Machine-learning estimates, not calculations

Crystal & Method & Remark & Interfacial work of separation [J/m²] \\
\hline
WSi2(001)/PbTe(100) & estimated r2SCAN+rVV10 & this method failed a lab check: work of separation & 1.24 \\